Rough figures, taken from calculations and perturbed at random.

The entry for the Ge–S complex (Ge_{Al}–S_{N}) in wurtzite AlN records the approximate r2SCAN transition level above valence band (+2/0) as about 2.82 eV.
The table lists the approximate r2SCAN lowest energy found relative to the nearest pair (charge 0, 4.44 Å apart) for O on S's site next to a vacancy of S in 2H-MoS2 (P63/mmc) as 0.2 eV.
Note on interstitial Ag (Agᵢ) diffusion in ordered ferroelectric Hf₀.₅Zr₀.₅O₂ (q = +1): migration barrier (along [1 0 0]) with approximate HSE06 is 1.4 eV.
In this work, the segregation energy (from the interior of Al0.25Ga0.75As) for substitutional N on the As site at the Al₀.₂₅Ga₀.₇₅As/GaAs(001) interface (2D concentration of 1.56×10¹⁴ atoms per cm²) at the approximate HSE06 level is 0.0 eV.
Approximate HSE06 | the Se–Sn complex (Se_{Si}–Sn_{Si}) in diamond cubic Si (Fd-3m) | binding energy (positive if they attract) (between neutral defects) | -0.2 eV
Using approximate HSE06 with spin–orbit coupling, we find that the hole barrier from the first layer into the second for the InₓGa₁₋ₓP (x = 0.625)–AlAs heterointerface grown on GaAs(001) is about 0.20 eV.
Density functional theory with approximate HSE06 puts the transition level below conduction band (+1/0) for interstitial C next to interstitial H in diamond cubic Si (Fd-3m) at 0.5 eV.
The approximate HSE06 binding energy (positive if they attract) (between neutral defects) for N on O's site next to Zr on La's site in hexagonal La2O3 (P-3m1) (remark: a level of Zr_La(0) may be missing) is 3.31 eV.
For cubic LaZn(110)/β-BaB₂O₄(11-20) (remark: this method failed a lab check: work of separation), approximate r2SCAN+rVV10 gives the work of separation as 1.0 J/m².
For the unrelaxed work of separation for the ZrSiSe/ML phosphorene contact, the approximate r2SCAN+rVV10 value is 0.3 J/m².
For the Al–C complex (Al_{Si}–C_{Si}) in β-Si₃N₄, the binding energy (positive if they attract) (Al_Si(-1) + C_Si(-1) → Al_Si–C_Si(-2)) expected from approximate HSE06 is about -0.4 eV.
The approximate HSE06 data give the binding energy (positive if they attract) (Si_La(+1) + Zr_La(+1) + h⁺ → Si_La–Zr_La(+3)) for the Si–Zr complex (Si_{La}–Zr_{La}) in hexagonal La₂O₃ (P-3m1) (remark: the host may rearrange around Si_La–Zr_La(+3)) as 0.90 eV.
At the approximate HSE06 level, the top of the highest hop in which the guest moves for diffusion of Sc-site Ti via Sc vacancies in bixbyite Sc₂O₃ (q = -2) is about 2.86 eV.
In the case of the Sr–vacancy complex (Sr_{La}–V_{La}) in A-type La₂O₃ (remark: Sr_La–v_La(+1) can rearrange into a lower defect; the host may rearrange around Sr_La–v_La(+1); a lower state of Sr_La–v_La(+1) may be missing; the host may rearrange around Sr_La–v_La(0)), the transition level above valence band (+1/0) from approximate r2SCAN is about 1.14 eV.
Next is B on C's site next to interstitial C in C (Fd-3m), where approximate HSE06 puts the binding energy (positive if they attract) (between neutral defects) at 2.5 eV.
As for N on O's site next to P on Si's site in alpha-quartz SiO2 (P3221), the binding energy (positive if they attract) (Fermi level at the valence band's top) with approximate HSE06 comes out at -1.01 eV.
Within approximate HSE06, the migration barrier (along [1 0 0]) for diffusion of Hf-site Si via Hf vacancies in polar orthorhombic HfO₂ (q = -4) comes to about 3.57 eV.
